Predictions of a model fitted to DFT for materials that may not exist (not calculations).

In$_{2}$SrSe$_{4}$ (space group No. 70) by ML-r²SCAN+rVV10 → hole mass 0.9 m_e
NiV(201) slab (space group No. 123) by ML-DFT-PBEsol → work function 4.6 eV
Sr2ZnRhO6 (space group I4/m), (001) surface, from the bulk band edges by ML-DFT-r2SCAN → ionization potential 4.4 eV
MoInV$_{2}$O$_{5}$ (space group No. 44) by ML-r²SCAN+U → bulk modulus 134 GPa
ZnAgCaF$_{6}$ (space group No. 15) by ML-DFT-r2SCAN → electron effective mass 11 m_e
amorphous Al56Si38Y6 oxide by ML-DFT-r2SCAN (remark: a learned potential made the glass) → static dielectric constant 6.9
Ru(0001)/Si$_{2}$N$_{2}$O(010) stack by ML-r²SCAN+rVV10 with HSE06 band edges → electron barrier 4.3 eV
P4/nmm LaOBr(001) on Cmcm ScGe2(010) by ML-r²SCAN+rVV10 (remark: this method failed a lab check) → work of separation 0.7 J/m²
largely disordered LaHf gate on amorphous Al$_{2}$O$_{3}$, with 4.5 O/nm² at the interface by ML-DFT-r2SCAN (remark: a learned potential made the glass) → unrelaxed work of separation 3.3 J/m²
Sn7ZrO16 (space group P1), interstitial O by ML-r²SCAN with HSE06 band edges (remark: further charges may be stable) → transition level above valence band (+1/0) 1.0 eV
CdSi$_{2}$Sb$_{2}$Se$_{4}$S$_{4}$ (space group No. 62) by ML-DFT-r2SCAN → formation energy -0.5 eV/atom
amorphous P63Hf23Si14 by ML-DFT-r2SCAN (remark: a learned potential made the glass) → formation energy -0.6 eV/atom
AlGaCuLiS$_{4}$ (space group No. 82), Li-on-Ga antisite (Li$_\text{Ga}$), in the growth regime where the defect forms most readily by ML-r²SCAN with HSE06 band edges (remark: further charges may be stable) → formation energy with Fermi level in mid gap 0.6 eV
AlAg$_{5}$Mg$_{4}$ (space group No. 123) by ML-DFT-r2SCAN → formation energy -0.2 eV/atom
HfInZnN$_{3}$ (space group No. 29), neutral vacant N site (Va$_\text{N}$), under nitrogen-rich conditions by ML-DFT-r2SCAN → formation energy 2.1 eV
Mg$_{2}$NF(001) grown on Ga$_{2}$AsP(001) [zincblende (100)] by ML-r²SCAN+rVV10 (remark: this method failed a lab check) → work of separation 1.2 J/m²
PbSnO3/CaZr0.25Ti0.75O3 on SrZr0.75Sn0.25O3(001) by an ML model of a dielectric-dependent hybrid + spin-orbit coupling (remark: this method failed a lab check) → hole barrier from the first layer into the second 0.5 eV
Sc4Mo5C9 (space group P63/mmc), (10-10) surface by ML-DFT-r2SCAN → surface energy 2.3 J/m2
In$_{0.1875}$Al$_{0.3125}$Ga$_{0.5}$Sb/GaSb heterojunction grown on GaSb(001) by ML-HSE06 + spin-orbit coupling (remark: this method failed a lab check) → electron barrier from the first layer into the second -0.2 eV
BaGe$_{0.5}$Ti$_{0.5}$O$_{3}$/CaTiO$_{3}$ heterojunction grown on LSAT(001) by an ML model of a dielectric-dependent hybrid + spin-orbit coupling (remark: this method failed a lab check) → hole barrier from the first layer into the second 0.0 eV
CrPr(101) slab (space group No. 62) by ML-DFT-r2SCAN → surface energy 1.0 J/m2
melt-quenched amorphous Si-Mg-Al-Hf-O (cation ratio Si:Mg:Al:Hf = 75:15:5:5) by ML-r²SCAN+rVV10 (remark: a learned potential made the glass) → density 2.7 g/cm³
cubic ZrO$_{2}$(111) grown on Pb$_{2}$ZrTiO$_{6}$(110) [perovskite (100)] by ML-r²SCAN+rVV10 (remark: this method failed a lab check) → work of separation 1.6 J/m²
BiAt3 (space group R-3) by ML-r²SCAN+rVV10 → hole mass 1.3 m_e